Machine-learning estimates, not calculations

{"formula": "ZnTe", "sg": "F-43m", "case": "Zr migration by the vacancy mechanism, zinc-blende, on Zn's site, paired with a vacancy of Zn, charge 0", "xc": "estimated hybrid DFT (HSE06)", "migration barrier [eV]": 1.52}
{"formula": "GaAs", "case": "V_As-mediated F_As diffusion, 3+ charge state", "xc": "ML-predicted DFT (r2SCAN)", "migration barrier [eV]": 2.37}
{"formula": "wurtzite GaN", "sg": "P63mc", "case": "Br on N's site next to interstitial Mn", "xc": "ML-estimated hybrid DFT (HSE06)", "Eb ((Br_N–Mn_i)⁴⁺ formed from Br_N²⁺ + Mn_i²⁺, isolated defects minus complex) [eV]": -1.87}
{"formula": "ZnO", "case": "yttrium-chromium pair (Y_Zn–Cr_i)", "xc": "ML-estimated hybrid DFT (HSE06)", "Eb (EF at midgap, isolated defects minus complex) [eV]": -0.63}
{"formula": "zinc-blende SiGe", "sg": "F-43m, No. 216", "case": "boron-palladium pair (B_Ge–Pd_Si), an ordered alloy", "xc": "surrogate hybrid DFT (HSE06)", "Eb ((B_Ge–Pd_Si)⁻ formed from B_Ge⁻ + Pd_Si⁰, isolated defects minus complex) [eV]": 0.12}
{"formula": "HfZrO4", "sg": "Pc, No. 7", "case": "boron-tungsten pair (B_Hf–W_Hf), an ordered alloy", "xc": "ML-hybrid DFT (HSE06)", "remark": "shallow levels aren't counted", "transition level (3+/4+) above Ev [eV]": 0.22}
{"formula": "bixbyite In2O3", "sg": "Ia-3", "case": "Ti on In's site next to W on In's site", "xc": "ML-estimated hybrid DFT (HSE06)", "remark": "shallow levels aren't counted", "transition level (3+/4+) above Ev [eV]": 2.37}
{"formula": "zinc-blende CdTe", "sg": "F-43m", "case": "C on Te's site next to Sb on Cd's site", "xc": "surrogate hybrid DFT (HSE06)", "remark": "shallow levels aren't counted", "transition level (-/+) below Ec [eV]": 1.2}
{"formula": "zircon-type HfSiO4", "case": "aluminum-beryllium pair (Al_Hf–Be_Hf)", "xc": "ML-predicted hybrid DFT (HSE06)", "Eb (EF at the VBM, isolated defects minus complex) [eV]": 0.68}
{"formula": "monoclinic ZrO2", "sg": "P2_1/c, No. 14", "case": "arsenic-beryllium pair (As_Zr–Be_i)", "xc": "ML-hybrid DFT (HSE06)", "remark": "shallow levels aren't counted", "transition level (-/+) above Ev [eV]": 3.97}
{"formula": "diamond-cubic Ge", "sg": "Fd-3m", "case": "interstitial H next to interstitial Ni", "xc": "ML-predicted hybrid DFT (HSE06)", "Eb ((H_i–Ni_i)⁻ formed from H_i⁻ + Ni_i⁰, isolated defects minus complex) [eV]": 0.58}
{"formula": "2H-MoS2", "sg": "P6_3/mmc, No. 194", "case": "tungsten-beryllium pair (W_Mo–Be_i)", "xc": "ML-hybrid DFT (HSE06)", "remark": "shallow levels aren't counted", "donor level (0/+) above Ev [eV]": 1.14}